Pm-3m LaMg(111) on F-43m CuCl(100); ML-r2SCAN+rVV10 (remark: this method failed a lab check); separation work 2.67 J m-2
amorphous Al91Ti9 oxynitride with 40% N; ML-r²SCAN (remark: a learned potential made the glass); static dielectric constant 10.5
LaNb<sub>2</sub>Si<sub>2</sub> [I4/mmm, no. 139], (103) facet; an ML model of the study of adsorption in HSE06 (starting from r2SCAN's structures); adsorption energy E<sub>ads</sub> of S at the HSE06 level -3.10 eV
β-In0.25Ga1.75O3/β-Al0.75In0.5Ga0.75O3 on β-AlGaO3(001); an ML model of a dielectric-dependent hybrid with spin–orbit coupling (remark: this method failed a lab check); valence band step from β-Al<sub>0.75</sub>In<sub>0.5</sub>Ga<sub>0.75</sub>O<sub>3</sub> to β-In<sub>0.25</sub>Ga<sub>1.75</sub>O<sub>3</sub> -0.13 eV
Ba<sub>3</sub>O<sub>4</sub> [Pnnm, no. 58]; ML-r2SCAN+U; predicted bandgap 2.70 eV
F<sub>3</sub>MgO<sub>4</sub>Y<sub>2</sub> [Cmmm, no. 65], 300 K; ML-r²SCAN; κ<sub>L</sub> (isotopically pure) 5.6 W/(m K)
Ge<sub>3</sub>N<sub>10</sub>SnSr<sub>4</sub> [Pa-3, no. 205]; ML-HSE06 with spin-orbit coupling where it matters, averaged at 300 K; HSE06 mean hole effective mass m<sub>h</sub>* 2.74 m0
Hf<sub>2</sub>Sb<sub>2</sub>Se<sub>13</sub> [P2/c, no. 13]; ML-r2SCAN+rVV10; average electron effective mass 0.38 m0
In<sub>0.5625</sub>Al<sub>0.125</sub>Ga<sub>0.3125</sub>As/In<sub>0.3125</sub>Al<sub>0.6875</sub>As<sub>0.9375</sub>P<sub>0.0625</sub> heterojunction on a (110) GaAs substrate; ML-HSE06 with spin–orbit coupling (remark: this method failed a lab check); valence band step from In<sub>0.3125</sub>Al<sub>0.6875</sub>As<sub>0.9375</sub>P<sub>0.0625</sub> to In<sub>0.5625</sub>Al<sub>0.125</sub>Ga<sub>0.3125</sub>As 0.40 eV
Ag<sub>5</sub>La<sub>4</sub>Ni<sub>2</sub> [P2/m, no. 10], (001) facet; ML-r²SCAN; WF 3.33 eV
PbTi<sub>0.25</sub>Sn<sub>0.75</sub>O<sub>3</sub>/KNbO<sub>3</sub> heterojunction on a (001) BaSnO<sub>3</sub> substrate; an ML model of a dielectric-dependent hybrid with spin–orbit coupling (remark: this method failed a lab check); valence band step from KNbO<sub>3</sub> to PbSn<sub>0.75</sub>Ti<sub>0.25</sub>O<sub>3</sub> 0.29 eV
H<sub>27</sub>Pt<sub>5</sub>Ra<sub>4</sub>Rb<sub>9</sub> [I4/mcm, no. 140]; ML-r²SCAN; G 10.3 GPa